Machine-learning estimates, not calculations

Q: What does surrogate HSE06 give for Be at a site normally held by C and one Be atom in place of a host C atom on neighbouring sites in C [Fd-3m] (remark: shallow levels aren't counted)?
A: The transition level above valence band (+1/0) is 0.2 eV.

Q: What does ML-HSE06 hybrid DFT give for the complex formed by a vanadium interstitial and a S dopant on an O site in monoclinic HfO2 (remark: shallow levels aren't counted)?
A: The charge-state transition level (-/0) referenced to the VBM is 4.76 eV.

Q: What does estimated HSE06 give for the Ag_Al-Ta_Al complex in θ-Al2O3 (remark: shallow levels aren't counted)?
A: The ε(-1/-2) − E_V is 5.95 eV.

Task: estimate the surrogate HSE06 result for Ga on Zr's site next to interstitial N in monoclinic ZrO2 (remark: shallow levels aren't counted).
Answer: 0/-2 level, VBM-referenced 2.94 eV